Formula & Space group & Method & Remark & Highest optical phonon frequency at Γ [cm^-1] \\
\hline
Rb$_2$PtSe$_2$ & #71 & ML-r²SCAN+rVV10 & without LO-TO splitting & 219 \\
ScAlGa$_2$N$_4$ & #166 & ML-r2SCAN & without LO-TO splitting & 726 \\
Th2Pt2PbSn & P-4m2 & ML-r²SCAN+rVV10 & without LO-TO splitting & 144 \\
C11H10CdN2O5 & P-1 & ML-r²SCAN+rVV10 & without LO-TO splitting & 3401 \\
Sc$_2$V$_2$Cr$_5$InO$_{16}$ & #52 & ML-r²SCAN+U & without LO-TO splitting & 764 \\
SrThCl$_6$ & #51 & ML-r²SCAN+rVV10 & without LO-TO splitting & 279 \\
CsGd$_2$Ag$_3$Se$_5$ & #63 & ML-r²SCAN+rVV10 & without LO-TO splitting & 192 \\
Pb4Sn3TiO12 & P1 & ML-HSE06 & without LO-TO splitting & 767 \\
Ag$_2$Zn$_3$F$_8$ & #12 & ML-r²SCAN+U & without LO-TO splitting & 438 \\
Ba4V4Ru2SeO21 & P21 & ML-r²SCANh & without LO-TO splitting & 973 \\
Na2CaTi2WO3F12 & Cc & ML-r²SCANh & without LO-TO splitting & 1049 \\
Na$_5$Ca$_2$N & #164 & ML-r2SCAN & without LO-TO splitting & 386 \\
RaCo(SO$_4$)$_2$ & #2 & ML-r²SCAN+U & without LO-TO splitting & 1221 \\
gadolinium orthoaluminate & #62 & ML-r2SCAN & without LO-TO splitting & 738 \\
RaGa$_2$O$_4$ & #217 & ML-r2SCAN & without LO-TO splitting & 800 \\
terbium orthoniobate & #13 & ML-r2SCAN & without LO-TO splitting & 801 \\
Nd$_2$MnPdO$_6$ & #148 & ML-r²SCAN+U & without LO-TO splitting & 589 \\
Y$_4$Ni$_2$GaGe$_4$ & #123 & ML-r2SCAN & without LO-TO splitting & 261 \\
Fr$_3$CuF$_6$ & #2 & ML-r2SCAN & without LO-TO splitting & 509 \\
CsNaTlGaF$_6$ & #216 & ML-r2SCAN & without LO-TO splitting & 505 \\
V$_5$CdB$_6$PS$_2$ & #156 & ML-r2SCAN & without LO-TO splitting & 828 \\
ordered MgTe$_{0.8}$Se$_{0.2}$ & #156 & ML-r²SCAN+rVV10 & without LO-TO splitting & 315 \\
Sr$_4$GeAs$_4$ & #218 & ML-r²SCAN+rVV10 & without LO-TO splitting & 236 \\
YAl7N8 & Pm & ML-r2SCAN & without LO-TO splitting & 807 \\
Ba$_2$BiV$_3$O$_{11}$ & #14 & ML-r2SCAN & without LO-TO splitting & 950 \\
KBe2MoF8 & R-3 & ML-r²SCAN+U & without LO-TO splitting & 897 \\
Sr$_2$Zn$_3$S$_2$F$_{22}$ & #15 & ML-r²SCANh & without LO-TO splitting & 871 \\
Sr$_5$Zn$_2$(BO$_3$)$_4$F$_2$ & #15 & ML-r2SCAN & without LO-TO splitting & 1352 \\
Rb$_3$NaTh$_2$O$_6$ & #15 & ML-r2SCAN & without LO-TO splitting & 550 \\
Li$_4$IrO$_4$ & #87 & ML-r2SCAN & without LO-TO splitting & 740 \\
Cs$_6$Po$_9$Se$_{20}$ & #2 & ML-r2SCAN & without LO-TO splitting & 215 \\
tellurium(VI) oxide & #227 & ML-r²SCAN+U & without LO-TO splitting & 862 \\